Ca3GaN3 (space group P21/c) by ML-DFT-r2SCAN => energy spacing of the two uppermost valence bands 0.000 eV
F8H8ClFeO (space group Cc) by ML-r2SCAN+rVV10 => energy spacing of the two uppermost valence bands 0.002 eV
CsBrO3 (space group R3m) by ML-DFT-r2SCAN => energy spacing of the two uppermost valence bands 0.248 eV
Tl2Ca3Cl8 (space group C2/m) by ML-r2SCAN+rVV10 => energy spacing of the two uppermost valence bands 0.062 eV
Rb2LiF3 (space group C2/m) by ML-DFT-r2SCAN => energy spacing of the two uppermost valence bands 0.002 eV
KCaSb (space group P4/nmm) by ML-r2SCAN+rVV10 => energy spacing of the two uppermost valence bands 0.001 eV
Cs4Zn2SnGe (space group Amm2) by ML-DFT-r2SCAN => energy spacing of the two uppermost valence bands 0.562 eV
V3CCl6F25 (space group P1) by ML-r2SCAN+rVV10 => energy spacing of the two uppermost valence bands 0.040 eV